Estimated by a model fitted to DFT

[estimated r2SCAN+rVV10] ruthenium aluminide (100) on top of rhodium silicide (100): work of separation = 4.73 J/m^2
[estimated r2SCAN+rVV10] ScRh3 (100) on top of CoPt (001): work of separation = 5.63 J/m^2
[estimated r2SCAN+rVV10] F-43m ZnSe(110) on I-42d ZnSnAs2(110): work of separation = 1.23 J/m^2
[estimated r2SCAN+rVV10] C2/m Hf2Te(100) on Cmcm CaAg(010): work of separation = 1.26 J/m^2
[estimated r2SCAN+rVV10] Im-3m K(110) on Fm-3m ScSe(100): work of separation = 0.44 J/m^2
[estimated r2SCAN+rVV10] tantalum diboride (0001) on top of pentatungsten trisilicide (101): work of separation = 5.07 J/m^2
[estimated r2SCAN+rVV10] ScNi2 (111) on top of V3B2 (100): work of separation = 4.94 J/m^2
[estimated r2SCAN+rVV10] tungsten disulfide (0001) on top of RbLuSe2 (11-20): work of separation = 0.29 J/m^2
[estimated r2SCAN+rVV10] I4/mcm CoSn2(110) on P63/mmc Sr(10-10): work of separation = 1.8 J/m^2
[estimated r2SCAN+rVV10] HfRu (100) on top of Cu2ZnSiTe4 (001) (remark: this method failed a lab check: work of separation): work of separation = 2.39 J/m^2
[estimated r2SCAN+rVV10] beryllium (10-10) on top of silicon carbide (100) (F-43m) (remark: this method failed a lab check: work of separation): work of separation = 4.36 J/m^2
[estimated r2SCAN+rVV10] Au(001) on Na2O(111) (antifluorite structure) (remark: this method failed a lab check: a work of adhesion's change between two substrates): work of separation = 0.74 J/m^2
[estimated r2SCAN+rVV10] LaCuO3 (01-12) on top of molybdenum mononitride (10-10): work of separation = 4.83 J/m^2
[estimated r2SCAN+rVV10] zirconium nitride (100) on top of platinum (110): work of separation = 3.69 J/m^2
[estimated r2SCAN+rVV10] palladium silicide (0001) on top of yttrium scandate (110) (remark: this method failed a lab check: work of separation): work of separation = 1.27 J/m^2
[estimated r2SCAN+rVV10] lithium phosphide (0001) on top of cesium hexachloroplumbate(IV) (111): work of separation = 1.32 J/m^2
[estimated r2SCAN+rVV10] niobium phosphide (001) on top of nickel monoboride (111): work of separation = 4.57 J/m^2
[estimated r2SCAN+rVV10] CuAu (001) on top of ruthenium dioxide (110): work of separation = 2.46 J/m^2
[estimated r2SCAN+rVV10] titanium aluminide (001) on top of dicobalt silicide (100): work of separation = 5.52 J/m^2
[estimated r2SCAN+rVV10] indium (001) on top of potassium hexachloropalladate(IV) (110) (remark: this method failed a lab check: work of separation): work of separation = 0.8 J/m^2
[estimated r2SCAN+rVV10] ruthenium aluminide (100) on top of manganese phosphorus trisulfide (001) (remark: this method failed a lab check: work of separation): work of separation = 2.85 J/m^2
[estimated r2SCAN+rVV10] titanium digermanide (001) on top of antimony telluride (0001) (remark: this method failed a lab check: work of separation): work of separation = 0.72 J/m^2
[estimated r2SCAN+rVV10] NbAu2 (10-10) on top of ruthenium (10-11): work of separation = 5.53 J/m^2
[estimated r2SCAN+rVV10] zinc germanium arsenide (101) on top of lithium oxide (111): work of separation = 0.36 J/m^2